Predictions of a model fitted to DFT for possibly hypothetical materials (not simulated directly).

[ML-PBEsol] GaIrZr4C2(20-21) surface (P-6m2): E_surf = 1.91 J m-2
[ML-r²SCAN] Sr4Ni6P6O25(0 0 1) surface (P1): E_surf = 0.70 J m-2
[ML-r²SCAN] Ti2Gd2O7(1 0 0) surface (C2/m): E_surf = 1.07 J m-2
[ML-r²SCAN+rVV10] AuSc3O(0 1 0) surface (Imma): E_surf = 1.87 J m-2